Crystal	Space group	Case	Theory	Result
Tb3Co6Ge5	Immm	-	ML-r2SCAN meta-GGA	heat of formation -0.49 eV per atom
W3Mg2O8	R3	absolute temperature 300 K	ML-r²SCAN+U	lattice contribution to thermal conductivity in the isotopically pure limit 14.3 W/(m·K)